# Properties predicted by machine learning for possibly hypothetical materials

bilayer CsHg5Br11 by ML-r2SCAN+rVV10 (remark: this method failed a lab check) → ideal work of separation 0.315 J m-2
bilayer ScAgP2Se6 by ML-r2SCAN+rVV10 (remark: this method failed a lab check) → ideal work of separation 0.253 J m-2
bilayer ThS3 by ML-r2SCAN+rVV10 (remark: this method failed a lab check) → ideal work of separation 0.279 J m-2
bilayer InTeBr by ML-r2SCAN+rVV10 (remark: this method failed a lab check) → ideal work of separation 0.203 J m-2
bilayer Au5P2Se4 by ML-r2SCAN+rVV10 (remark: this method failed a lab check) → ideal work of separation 0.365 J m-2
bilayer CuTi2I by ML-r2SCAN+rVV10 (remark: this method failed a lab check) → ideal work of separation 0.344 J m-2
bilayer SiS2 by ML-r2SCAN+rVV10 (remark: this method failed a lab check) → ideal work of separation 0.232 J m-2
bilayer Ni2PS2 by ML-r2SCAN+rVV10 (remark: this method failed a lab check) → ideal work of separation 0.382 J m-2
bilayer ZrTe3 by ML-r2SCAN+rVV10 (remark: this method failed a lab check) → ideal work of separation 0.376 J m-2
bilayer GeSb2Te4 by ML-r2SCAN+rVV10 (remark: this method failed a lab check) → ideal work of separation 0.328 J m-2
bilayer TaFeTe4 by ML-r2SCAN+rVV10 (remark: this method failed a lab check) → ideal work of separation 0.360 J m-2
bilayer ZrSeS by ML-r2SCAN+rVV10 (remark: this method failed a lab check) → ideal work of separation 0.278 J m-2